## Cs3AgCe2Se6 (C2/m)
ML-r2SCAN+rVV10 shifted to the HSE06 gap results
direct absorption onset at α = 1 μm⁻¹: 1.59 eV

## sodium orthoborate (Pnma)
ML-r²SCAN results
hole polaron binding energy: 453 meV